Values estimated by a neural network (not simulated directly)

ML-r2SCAN with HSE06 band edges predicts that manganese replacing gallium in GaAlP₂ in R3m, No. 160 (growth conditions most conducive to defect formation) (remark: further charges may be stable) has a ΔHf (EF = E_VBM + Eg/2) of 0.72 eV.
an ML model of the study of a defect (r2SCAN, against HSE06's band edges) predicts that interstitial bromine in ZnYAsO in R-3m, No. 166 (remark: further charges may be stable) has an E_f(defect) at EF = (EV + EC)/2 for the most favorable chemical potentials of 3.59 eV.